According to ML-HSE, RbSrInAs2 (C2) has a predicted band gap of 1.3 eV.